Properties predicted by machine learning (not calculations):

* GaAlTeS (space group P63mc): ML-r²SCAN+rVV10 formation enthalpy -0.64 eV atom⁻¹
* Sc8Ge3OS3 (space group R-3m): ML-DFT-r2SCAN formation enthalpy -1.59 eV atom⁻¹
* Ta2Rh2Au (space group P4/mbm): ML-DFT-r2SCAN formation enthalpy -0.40 eV atom⁻¹
* Mg3NiIn2P3 (space group P-62m): ML-DFT-r2SCAN formation enthalpy -0.42 eV atom⁻¹
* Na6ZnS4 (space group P63mc, #186): ML-DFT-r2SCAN formation enthalpy -1.24 eV atom⁻¹
* GdCu2C6 (space group Immm, #71): ML-DFT-r2SCAN formation enthalpy 0.06 eV atom⁻¹
* V5Ge3 (space group P63/mcm, #193): ML-DFT-PBEsol formation enthalpy -0.38 eV atom⁻¹
* Ag5AlSn2 (space group Pmm2, #25): ML-DFT-r2SCAN formation enthalpy 0.07 eV atom⁻¹
* LaGd3OC3 (space group R3m, #160): ML-r²SCAN+rVV10 formation enthalpy -1.03 eV atom⁻¹
* TiNb7B12 (space group P-4m2): ML-DFT-r2SCAN formation enthalpy -0.89 eV atom⁻¹
* Cs5Rb4AuO (space group Cmcm, #63): ML-DFT-r2SCAN formation enthalpy -0.33 eV atom⁻¹
* Dy5AsP3 (space group Cm, #8): ML-DFT-HSE06 formation enthalpy -1.59 eV atom⁻¹